Estimates, from a fitted model

For each compound: ML-estimated mean atomic volume [Å³]; ML-estimated Debye temperature [K]; ML-estimated highest phonon frequency [THz]; ML-estimated modulus of compression [GPa]; ML-estimated formation enthalpy [eV/atom]
Ba2Nb6Ir2O21 [C2/m] is 13.6 389 26.9 129 -2.6
CaTl0.05Zn4.95 intermetallic is 17.9 347 7.15 66 -0.25
K2FeHgC6N6 [Fm-3m, #225] is 18.3 245 62.7 31.8 -0.02
Lu0.16Gd0.84VO4 is 13.6 398 26.6 127 -3.2
Ba1.812H2.618Br0.97Cl0.03 is 22 227 27.3 28.8 -1.2
rubidium monophosphide is 31 187 12.9 18.9 -0.50
K3GaNi2 is 35 149 8.94 14.5 -0.03
S0.97Se0.03 is 26 183 15.1 9.8 -0.02